Calculated results with some random noise added

We ran approximate HSE06 on the La_Zr-Mg_Hf pair in HfZrO4 in Pc (an ordered alloy) (remark: the host may rearrange around La_Zr–Mg_Hf(+1); the host may rearrange around La_Zr–Mg_Hf(0)) and found that its energy of the +1/0 transition above the valence band top is 0.28 eV.